Machine-learning estimates, not calculations

## TaN (space group P-6m2), iodine migration by the vacancy mechanism, WC-type, on Ta's site, paired with a vacancy of Ta
ML-predicted r2SCAN results
rate-limiting migration barrier: 3.92 eV

## ZnTe, N(i), q = +1, zinc-blende
surrogate r2SCAN results
migration enthalpy: 0.81 eV

## HfO2 (space group Pca21), +3 state of the As interstitial, polar orthorhombic
ML-predicted r2SCAN results
migration barrier: 2.13 eV

## SiC (space group F-43m), interstitial Sc atoms, q = +3, 3C
ML-predicted HSE06 results
activation energy for migration: 3.01 eV

## tetragonal ZrO2, diffusing In interstitials in the +3 charge state
surrogate r2SCAN results
hopping barrier for long-range diffusion: 2.11 eV

## CaF2 (space group Fm-3m), interstitial Nb atoms in the +3 charge state, fluorite-type
ML-predicted HSE06 results
migration energy: 2.36 eV

## Y2O3 (space group Ia-3), Co migration by the interstitial mechanism, bixbyite, charge 0
ML-estimated HSE06 results
kinetic barrier to long-range diffusion: 0.72 eV

## AlAs, P_int^-1, zinc-blende
ML-estimated r2SCAN results
activation energy for migration: 0.9 eV